According to ML-r²SCAN with HSE06 band edges, the BeTe(110)/Ti₃AlC₂ interface (remark: this method failed a lab check) has an n-type barrier height of 1.50 eV.